These calculated values have been blurred a little, so none is exact

At the approximate HSE06 level, a complex of tin on the hafnium site and an extra, interstitial oxygen atom in monoclinic HfO2 (remark: the host may rearrange around Sn_Hf–O_i(-4)) shows a ε(-2/-4) − E_V of 4.93 eV.
At the approximate HSE06 level, As substituting for Si next to a C atom at an interstitial site in Si-I shows a transition level above valence band (0/-1) of 0.61 eV.